# Machine-learning estimates

1. CaSnO3 in Pnma, Sc on Ca's site: ML-r2SCAN with HSE06 band edges (remark: further charges may be stable) (0/-1) acceptor level above the valence band 4.23 eV
2. Mg0.49Sn0.39W0.12O1.63 glass: ML-r2SCAN+rVV10 (remark: a learned potential made the glass) formation energy E_f -2.31 eV atom⁻¹
3. ScZr2N4 in #122: ML-r2SCAN meta-GGA modulus of rigidity (G) 84 GPa
4. YScTeO6 in #163, V_Sc^{0} defect, Sc-rich: ML-r2SCAN+U E_f 14.91 eV
5. bilayer Hf2PdS6: ML-r2SCAN+rVV10 (remark: this method failed a lab check) reversible work of separation per unit interface area 0.297 J/m²
6. V3B4 (001)/LiCl (100) junction: ML-r2SCAN+rVV10 (remark: this method failed a lab check) work of separation (WoS) 0.72 J/m²
7. Sn2Zn11 in I-43m, neutral Zn vacancy, Zn-rich: ML-r2SCAN meta-GGA E_f 0.08 eV
8. La6Bi4SbTe in #121, (211) slab: ML-r2SCAN+rVV10 workfunction 3.29 eV
9. MoP on GaAs (001): ML-r2SCAN with HSE06 band edges (remark: this method failed a lab check) Schottky barrier Φn 0.68 eV
10. amorphous In61Zn22Ga17 oxide: ML-r2SCAN+rVV10 (remark: a learned potential made the glass) formation energy E_f -1.77 eV atom⁻¹
11. Zn4CoGe2Te7 in #9: ML-r2SCAN+rVV10 and PBEsol+U static dielectric constant κ 18.8
12. NH4TlBr3 in #1: ML-r2SCAN+rVV10 ΔHf -0.61 eV atom⁻¹
13. Ti2Al2C3 in #164: ML-DFT (PBEsol) modulus of rigidity (G) 128 GPa
14. amorphous Si66La23Mg11 oxide: ML-r2SCAN+rVV10 (remark: a learned potential made the glass) mass density (ρ) 3.52 g/cm³
15. Co3Ir electrode on a-SiO2: ML-r2SCAN meta-GGA (remark: a learned potential made the glass; this method failed a lab check) effective work function (EWF) 4.36 eV
16. amorphous SiO2–HfO2 dielectric stack incorporating a layer of Ca–Hg–O with cation fractions of 50% Ca and 50% Hg: ML-r2SCAN meta-GGA (remark: a learned potential made the glass; this method failed a lab check; the HfO2 is largely crystalline) threshold-voltage change (ΔVTH) -0.910 V